Properties predicted by machine learning for real and hypothetical materials:

When the Ta2AgS4 bilayer is calculated with ML-r2SCAN+rVV10 (remark: this method failed a lab check), the work of separation W_sep is 0.404 J/m^2. We ran ML-r²SCAN on Ir3Al on an amorphous SiO2 substrate (remark: a learned potential made the glass; this method failed a lab check) and found that its Φm,eff is 4.62 eV. When NdNi5Ge (I41/amd) is calculated with ML-r²SCAN, the bulk modulus is 150 GPa. When the (11-20) surface of Sm7Rh3 (P63mc) is calculated with ML-r²SCAN, the OH adsorption energy using the regularized-restored SCAN (r²SCAN) functional is -2.72 eV. When Ca(111) on Ni2B(101) (CuAl2 structure) is calculated with ML-r2SCAN+rVV10 (remark: this method failed a lab check), the W_sep is 2.79 J/m^2. We ran ML-r2SCAN+D3 on non-crystalline Ga–Ge–Se (34 at.% Ga, 39 at.% Ge and 27 at.% Se) (remark: a learned potential made the glass) and found that its energy of formation is -0.28 eV per atom. When CuBO2(101) (I-4m2) is calculated with ML-r2SCAN+D4, the ionization energy is 5.15 eV. When Y3Ti3Ga3RhPb2 (C2) is calculated with ML-r²SCAN, the bulk modulus is 88 GPa.